Task: estimate the ML-r2SCAN with HSE06 band edges result for the YCu2/gallium nitride (000-1) interface (remark: this method failed a lab check).
Answer: electron injection barrier 0.71 eV

Task: estimate the ML-GGA-PBEsol result for V3N2(11-23) in R-3c, no. 167.
Answer: surface energy 2.46 J m-2

Q: What does ML-r2SCAN+rVV10 give for the molybdenum disulfide monolayer/ruthenium aluminide (110) interface?
A: The unrelaxed work of adhesion is 1.64 J m-2.

Q: What does ML-RPBE give for MoGaBe2(112) in I4/mmm, no. 139?
A: The *CO adsorption energy ΔE from RPBE is -1.80 eV.

Task: estimate the ML-HSE result for barium trimolybdate(012) in P21/c, no. 14 (from the bulk band edges).
Answer: VBM depth below vacuum 8.42 eV

Q: What does ML-r²SCAN give for rubidium magnesium trifluoride in I4/mcm, no. 140 (at T = 300 K)?
A: The lattice thermal conductivity κ_pure of isotopically pure material is 4.9 W m⁻¹ K⁻¹.

Task: estimate the ML-r2SCAN+rVV10 result for Na3SiTe3 in P21/c.
Answer: electron effective mass m* 0.75 m₀

Q: What does ML-r2SCAN+rVV10 give for silver (001) on dimolybdenum nitride (001) (remark: this method failed a lab check)?
A: The ideal work of separation is 2.27 J m-2.

Q: What does ML-HSE06+D3 give for AgAlGe2P4 in I-4, no. 82?
A: The estimated energy band gap is 1.52 eV.

Task: estimate the ML-r²SCAN result for Y2TiO5(101) in Pnma, no. 62.
Answer: VBM depth below vacuum 6.11 eV

Task: estimate the ML-r²SCAN result for holmium oxide fluoride in Pca21, no. 29.
Answer: ΔHf -3.92 eV/atom

Task: estimate the ML-r2SCAN+rVV10 result for amorphous GeO2-WO3-ZrO2 (31 mol% WO3 and 24 mol% ZrO2, balance GeO2) (remark: a learned potential made the glass).
Answer: energy of formation -2.29 eV/atom

Task: estimate the ML-RPBE result for CaHf15Nb8N8(110) in F-43m, no. 216.
Answer: DFT (RPBE) adsorption energy for C* 0.41 eV

Task: estimate the ML-r2SCAN+rVV10 result for Rb9Mg2Cd4In9Bi3 in P-42m, no. 111.
Answer: estimated energy band gap 0.00 eV

Task: estimate the ML-r2SCAN+rVV10 result for Cs3Ru2Br9 in P3, no. 143.
Answer: electron effective mass m* 11.2 m₀

Task: estimate the ML-r2SCAN+rVV10 result for Tl2TiO5 in Pnma, no. 62.
Answer: estimated energy band gap 0.95 eV

Task: estimate the ML-r²SCAN result for Ce2Sn5 in Cmmm, no. 65.
Answer: plasma energy ħω_p 3.16 eV

Q: What does ML-r²SCAN give for Sn at infinite dilution in fcc palladium?
A: The enthalpy of solution from the pure element is -2.04 eV.

Task: estimate the ML-r2SCAN+rVV10 result for ThPbI6 in P-31c (remark: without LO-TO splitting).
Answer: highest-frequency Γ mode without LO–TO splitting 152 cm-1

Task: estimate the ML-DD-RSH-CAM result for an Y-for-Mo substitution (Y_Mo) in ZnMo2O7 in P21, no. 4 (remark: further charges may be stable).
Answer: (+/0) charge transition level above the VBM 3.63 eV

Q: What does ML-r2SCAN+rVV10 give for CsAgCu2I4 in I222, no. 23?
A: The mh* is 1.33 m₀.

Q: What does ML-HSE give for LiRuP2O7 in P21?
A: The high-frequency relative permittivity is 3.16.

Q: What does ML-r²SCAN give for AgRuGe in F-43m, no. 216 (remark: without LO-TO splitting)?
A: The highest-frequency Γ mode without LO–TO splitting is 231 cm-1.

Q: What does ML-HSE06 + SOC give for the InGaP (In fraction 0.5)/Hg0.0625Mg0.9375S0.8125Se0.1875 heterojunction, pseudomorphic on GaAs(110) (remark: this method failed a lab check)?
A: The band offset VBM(first layer) − VBM(second layer) is 1.57 eV.

Q: What does ML-r2SCAN+U+rVV10 give for Rb2NiF5 in P4/mmm, no. 123?
A: The modulus of elasticity in shear is 17.0 GPa.

Task: estimate the ML-r2SCAN with HSE06 band edges result for a C-for-O substitution (C_O) in indium antimonate in P21/c, no. 14 (remark: further charges may be stable).
Answer: (0/−) charge transition level above the VBM 2.56 eV

Task: estimate the ML model of a dielectric-dependent hybrid + SOC result for the Sr0.5Pb0.5Zr0.75Sn0.25O3/strontium stannate heterojunction, pseudomorphic on KNbO3(001) (remark: this method failed a lab check).
Answer: band offset VBM(first layer) − VBM(second layer) 1.48 eV

Task: estimate the ML model of a learned potential result for amorphous SiO2-Al2O3 (25 mol% Al2O3, balance SiO2).
Answer: density 2.39 g cm⁻³

Q: What does ML-HSE06 + SOC give for the Zn0.125Mg0.875S0.25Te0.75/ZnCdSe (Zn fraction 0.25) heterojunction, pseudomorphic on CdSe(110) (remark: this method failed a lab check)?
A: The band offset CBM(second layer) − CBM(first layer) is -1.34 eV.

Task: estimate the ML-r2SCAN on a learned potential's paths result for migration of the Cu interstitial in CuBaO2 in R-3m, no. 166 (ion charge: 1, path: the easiest).
Answer: migration energy ΔEm 0.57 eV

Task: estimate the ML-r²SCAN result for crystalline W3CuC4/alumina, with 4.5 O/nm² at the interface (remark: a learned potential made the glass; this method failed a lab check).
Answer: metal gate effective work function 4.60 eV

Q: What does ML-HSE06 + SOC give for the InGaAs (In fraction 0.75)/In0.3125Al0.4375Ga0.25As0.5Sb0.5 heterojunction, pseudomorphic on InP(001) (remark: this method failed a lab check)?
A: The band offset VBM(first layer) − VBM(second layer) is -0.25 eV.